* rhombohedral CdZnBaP2 (R-3): ML-HSE06 E_form -0.7 eV per atom
* monoclinic OsYO4 (C2/c): ML-r²SCAN E_form -2.3 eV per atom
* monoclinic K2Zn3Se4O12 (C2/c): ML-r²SCAN E_form -1.3 eV per atom
* monoclinic Pt4Ca4Si3 (C2/c): ML-r²SCAN E_form -1.1 eV per atom